Machine-learning estimates, not calculations

When the Mg–H complex (Mg<sub>Ga</sub>–H<sub>i</sub>) in InGaZnO<sub>4</sub> (P2/m) (chemically ordered alloy) is calculated with ML-predicted HSE06 (remark: shallow levels aren't counted), the transition level below conduction band (+1/0) is 2.91 eV.